Machine-learning estimates, not calculations

bulk 2H-WSe2, nearest-neighbour configuration of Al occupying one W site and Ge on the W sublattice / ML-estimated HSE06 (remark: shallow levels aren't counted) / ε(-2/-3) referenced to the valence band edge: 0.91 eV
germanium, complex of a single Ge vacancy and a single Ti atom replacing Ge at nearest-neighbour separation / ML-HSE06 / energy lowering upon pairing, Ti_Ge(0) + v_Ge(-2) → Ti_Ge–v_Ge(-2): 0.95 eV
monoclinic Ga2O3, Ag on Ga's site next to Cl on O's site / ML-HSE06 / fixed-charge binding energy (q = +1): 0.67 eV
SnO (P4/nmm), interstitial Pd diffusion, tetragonal, charge 0 / surrogate r2SCAN / migration enthalpy: 0.72 eV
quartz-type GeO2, V_Ge-Na_i pair / estimated HSE06 / energy gain upon v_Ge(-4) + Na_i(+1) → v_Ge–Na_i(-3): 4.85 eV
rutile TiO2 (P42/mnm), Zn_Ti-K_i pair / ML-predicted HSE06 (remark: shallow levels aren't counted) / position of the +2/+1 level above the VBM: 0.19 eV
α-Al2O3, complex of magnesium on the aluminum site and tellurium on the oxygen site / surrogate HSE06 / association energy for Mg_Al(0) + Te_O(+3) → Mg_Al–Te_O(+3): 2.61 eV
zinc-blende GaAs, complex of a Cl_i interstitial and a Cl_i interstitial / estimated HSE06 / pair binding energy for a Fermi level at the conduction band's bottom: 0.24 eV
hexagonal La2O3, As on O's site next to W on La's site / ML-estimated HSE06 / binding energy of the complex formed via As_O(-1) + W_La(-2) → As_O–W_La(-3): 1.24 eV
3C-SiC (F-43m), F on Si's site next to vanadium (V, which isn't a vacancy) on Si's site / surrogate HSE06 / binding energy of the complex (p-type limit, EF = Ev, positive if bound): -0.51 eV
zinc-blende InP, nearest-neighbor pair of a Mn interstitial and Ta on the In site / estimated HSE06 / fixed-charge binding energy for Ta_In(0) + Mn_i(0) → Ta_In–Mn_i(0): 0.57 eV
wurtzite ZnO, Cd_Zn-V_O pair / surrogate HSE06 (remark: shallow levels aren't counted) / transition level above valence band (+2/0): 1.5 eV
HfZrO4 (Pc), Sb on the Zr sublattice paired with La at a site normally held by Hf at nearest-neighbour distance, an ordered alloy / ML-predicted HSE06 (remark: shallow levels aren't counted) / transition level for +2/+1 relative to the VBM: 0.47 eV
cuprite Cu2O, In_Cu substitutional defect in the first coordination shell of Mo at a site normally held by Cu / ML-HSE06 / binding energy (positive if they attract) (In_Cu(0) + Mo_Cu(+1) → In_Cu–Mo_Cu(+1)): 0.12 eV
HfO2, interstitial Bi atom, q = +3, monoclinic / estimated r2SCAN / migration enthalpy: 2.36 eV
w-AlN, Li_Al substitution beside Fe replacing an Al atom / surrogate HSE06 / complex binding energy for total charge -3: -1.01 eV
beta-Si3N4, first-neighbour pair formed by P at a site normally held by Si and S occupying one N site / ML-HSE06 (remark: shallow levels aren't counted) / +2/0 level, VBM-referenced: 2.56 eV
zinc-blende ZnS, Nb interstitial with charge +2 / ML-estimated r2SCAN / kinetic barrier to long-range diffusion: 1.28 eV
baddeleyite (ZrO2), Sr_Zr substitutional defect with Fe on the Zr sublattice as its nearest neighbour / estimated HSE06 / stabilization energy of the pair in Fe_Zr(-1) + Sr_Zr(0) → Fe_Zr–Sr_Zr(-1): 1.01 eV
cubic BN, C_B-Li_B pair / surrogate HSE06 (remark: shallow levels aren't counted) / ε(0/-1) above the valence band maximum: 1.12 eV
α-quartz SiO2 (P3221), nearest-neighbor pair of interstitial sodium and substitutional iron on the silicon sublattice / ML-HSE06 (remark: shallow levels aren't counted) / energy of the 0/-2 transition above the valence band top: 7.31 eV
2H-WS2, La on W's site next to interstitial H / ML-predicted HSE06 / charge-conserving binding energy for La_W(-1) + H_i(+1) → La_W–H_i(0): 1.2 eV
ZrSiO4 (I41/amd), Nb on Zr's site next to a vacancy of Si / ML-predicted HSE06 / binding energy in the neutral charge state: 2.74 eV
garnet Y3Al5O12, C_O + V_O complex, q = -2 / surrogate r2SCAN / migration enthalpy: 3.44 eV